{"formula": "ordered P2Se1.5S1.5(101) slab", "sg": "P21212, no. 18", "xc": "ML-r²SCAN+rVV10", "surface energy [J/m2]": 0.2}
{"formula": "Sr6Ca12Sn3Mo3O20", "sg": "Cc, no. 9", "xc": "ML-DFT (r2SCAN)", "hole mass [m_e]": 3.2}
{"formula": "Nb2Se3/Ge(111)", "xc": "ML-r²SCAN with HSE06 band edges", "remark": "this method failed a lab check", "electron barrier [eV]": 0.5}
{"formula": "melt-quenched amorphous 43.5ZrO2–17.6Nb2O5–27.1HfO2–11.8SrO (mol%)", "xc": "ML-DFT (r2SCAN)", "remark": "a learned potential made the glass", "static dielectric constant": 21}
{"formula": "fcc Au", "case": "dilute Ce impurity", "xc": "ML-DFT (r2SCAN)", "heat of solution from its element [eV]": -2.0}
{"formula": "Na3SnO4", "sg": "P2/c", "xc": "ML-DFT (r2SCAN)", "hole mass [m_e]": 8}
{"formula": "In0.0625Al0.25Ga0.6875As/AlxGa1−xAs (x = 0.9375) interface, coherently strained to (001)-oriented GaAs", "xc": "ML-HSE06 with spin–orbit coupling", "remark": "this method failed a lab check", "hole barrier from the first layer into the second [eV]": 0.4}
{"formula": "Mg2ZnSn2", "sg": "Ibam, no. 72", "xc": "ML-DFT (r2SCAN)", "estimated band gap [eV]": 0.0}
{"formula": "AlSb", "sg": "P63mc", "case": "Fe on Al's site", "xc": "ML-r²SCAN+rVV10 with HSE06 band edges", "remark": "further charges may be stable", "transition level above valence band (0/-1) [eV]": 0.5}
{"formula": "Th4SiGeN8", "sg": "P63mc", "case": "(11-20) surface", "xc": "ML-DFT (r2SCAN)", "surface energy [J/m2]": 1.4}
{"formula": "LuPd2Si", "sg": "Fm-3m, no. 225", "xc": "ML-DFT (r2SCAN)", "remark": "without LO-TO splitting", "top optical phonon [cm-1]": 230}
{"formula": "ZnH23C27N8ClO11", "sg": "C2/c, no. 15", "xc": "ML-r²SCAN+rVV10", "energy of formation [eV/atom]": -0.3}
{"formula": "Li3Ga7As8(100) slab", "sg": "I-4m2, no. 119", "xc": "ML-r²SCAN+rVV10", "ionization energy [eV]": 4.8}
{"formula": "β-In0.5Ga1.5O3/β-Al1.25In0.25Ga0.5O3 on β-Al0.25Ga1.75O3(001)", "xc": "an ML model of a dielectric-dependent hybrid with spin–orbit coupling", "remark": "this method failed a lab check", "electron barrier from the first layer into the second [eV]": 1.0}
{"formula": "In0.625Ga0.375P0.625Sb0.375/HgxCd1−xS (x = 0.25) interface, coherently strained to (001)-oriented Hg0.25Mg0.75Se", "xc": "ML-HSE06 with spin–orbit coupling", "remark": "this method failed a lab check", "electron barrier from the first layer into the second [eV]": -0.5}
{"formula": "ZnHfN", "sg": "P4/nmm", "case": "(100) surface", "xc": "ML-DFT (r2SCAN)", "surface energy [J/m2]": 1.6}
{"formula": "CsRbLi4Y2Cl12", "sg": "R3, no. 146", "xc": "ML-r²SCAN+rVV10", "energy of formation [eV/atom]": -2.4}
{"formula": "YH2/6H-SiC(0001)", "xc": "ML-r²SCAN with HSE06 band edges", "remark": "this method failed a lab check", "electron barrier [eV]": 0.7}
{"formula": "Hf3F3Sb2", "sg": "I41/a, no. 88", "xc": "ML-DFT (r2SCAN)", "estimated band gap [eV]": 0.0}
{"formula": "Ga2O3", "sg": "R-3c", "case": "Ga migration by the vacancy mechanism, charge: 3, path: the easiest", "xc": "ML-HSE06 on a learned potential's paths", "migration barrier [eV]": 1.6}
{"formula": "TiTe2/single-layer TiS3 contact", "xc": "ML-r²SCAN+rVV10", "unrelaxed work of separation [J/m²]": 0.3}
{"formula": "Nb5Mo4Ru", "sg": "P4/mmm, no. 123", "xc": "ML-r²SCAN+rVV10", "bulk modulus [GPa]": 238}
{"formula": "VZn(111) slab", "sg": "Pm-3m, no. 221", "xc": "ML-DFT (r2SCAN)", "work function [eV]": 4.0}
{"formula": "Ti3N", "sg": "P63/mmc", "xc": "ML-DFT (r2SCAN)", "energy of formation [eV/atom]": -1.0}